Y2Mg4Cu2B (space group I4/mmm, No. 139) was studied in ML-r2SCAN, where its plasma frequency equals 4.03 eV.

a-Si-Zr-Ga-O (cation ratio Si:Zr:Ga = 73:15:12) was studied in ML-r2SCAN+rVV10 (remark: a learned potential made the glass), where its density equals 2.82 g/cm³.

Within ML-r2SCAN, K solute in Mo at 850 K is found to have a free energy of segregation to grain boundaries of -2.24 eV.

The (001) surface plane of La4Ir2S (space group C2/m, No. 12) was studied in ML-r2SCAN, where its surface energy equals 0.60 J/m2.